formula	space group	method	hydrostatic bulk modulus [GPa]
BaCuScSeS2	Cmcm	ML-r2SCAN	58
ordered Hf4.5Ti1.5VFeNi12	Pmmm, no. 47	ML-r2SCAN	184